Surrogate-model predictions for known or invented materials (not calculations)

orthorhombic NiFe3Zn4Tb2N2 in Cmmm / ML-r2SCAN meta-GGA / bulk resistivity at room temperature 62 μΩ cm
(0 1 1)-oriented monoclinic CuLaTeS surface in P21/c, from the bulk band edges / ML-r2SCAN meta-GGA / ionization potential (IP) 4.5 eV
(0 1 0)-oriented monoclinic Nb2Ca3O8 surface in C2/m / ML-r2SCAN meta-GGA / ionization potential (IP) 6.0 eV
tetragonal GaCuIO6 in P42nm / ML-r2SCAN meta-GGA / hole mass 6 m_0
Ba0.5Sr0.5Zr0.5Ti0.5O3/LaScO3 interface on BaHf0.25Ti0.75O3(001) / an ML model of a dielectric-dependent hybrid + SOC (remark: this method failed a lab check) / VBM of Ba0.5Sr0.5Zr0.5Ti0.5O3 relative to LaScO3 -0.1 eV
cubic AgCs in Fm-3m, V_Ag migration, ion charge: 2, path: the easiest / ML-HSE06 on a learned potential's paths / migration barrier 0.7 eV
(1 0 -2)-oriented rhombohedral In5Hg4Se surface in R-3m / ML-r²SCAN+rVV10 / work function φ 4.1 eV
film of TiAl3 on ZnO(000-1) / ML-r²SCAN with HSE06 band edges (remark: this method failed a lab check) / Schottky barrier Φ_n -0.1 eV
InW/ZrO2 / ML-r2SCAN meta-GGA (remark: a learned potential made the glass; this method failed a lab check) / Φ_m,eff 4.0 eV
AlP/Al0.3125Ga0.6875As0.125Sb0.875 interface on AlP(001) / ML-HSE06 + SOC (remark: this method failed a lab check) / CBM of Al0.3125Ga0.6875As0.125Sb0.875 relative to AlP 0.1 eV
tetragonal Mg3O2Se in I4/mmm / ML-r²SCAN+rVV10 / m_e* 0.3 m_0
ScAlN2(110) [Pmc21] [wurtzite (10-10)]/HfO2(110) [Fm-3m] interface / ML-r²SCAN+rVV10 with HSE06 band edges / VBM of ScAlN2 relative to HfO2 1.3 eV